Q: What does ML-r²SCAN give for Cu5Mg2O10Sc3 (C222_1)?
A: The ion-clamped dielectric constant (r²SCAN) is 5.61.